These calculated values have been blurred a little, so none is exact

When a Ta–Zr defect pair (Ta_Hf–Zr_Hf) in o-HfO2 [Pca21, orthorhombic] is calculated with approximate HSE06 hybrid DFT (remark: some electrons of Ta_Hf–Zr_Hf(-4) may be the host's own; some electrons of Ta_Hf–Zr_Hf(-5) may be the host's own; Ta_Hf–Zr_Hf(-5) may not be converged), the trap level E_t − E_v (4-/5-) is 5.38 eV. We ran approximate HSE06 hybrid DFT on a C–Hf defect pair (C_O–Hf_Si) in α-quartz SiO2 [P3221, trigonal] (remark: C_O–Hf_Si(+3) has rearranged away from the named sites; C_O–Hf_Si(+3) may not be converged; C_O–Hf_Si(+2) may not be converged; the host may rearrange around C_O–Hf_Si(+2); the host may rearrange around C_O–Hf_Si(+3)) and found that its trap level E_t − E_v (3+/2+) is 0.98 eV. We ran approximate HSE06 hybrid DFT on an interstitial O atom (O_i) in beta-Si3N4 (remark: the host may rearrange around O_i(-2)) and found that its trap level E_t − E_v (0/2-) is 2.93 eV. We ran approximate HSE06 hybrid DFT on S on N's site next to interstitial N in wurtzite AlN [P63mc] (remark: S_N–N_i(+4) has rearranged away from the named sites; S_N–N_i(+4) may not be converged; the host may rearrange around S_N–N_i(+2)) and found that its trap level E_t − E_v (4+/2+) is 0.68 eV. When Zn on Ga's site next to interstitial H in zinc-blende GaAs [F-43m] is calculated with approximate HSE06 hybrid DFT (remark: at or just beyond a band edge in HSE06), the trap level E_t − E_v (0/2-) is 2.15 eV. We ran approximate HSE06 hybrid DFT on a Zr–O defect pair (Zr_Ga–O_i) in beta-Ga2O3 and found that its trap level E_t − E_v (2+/+) is 1.12 eV.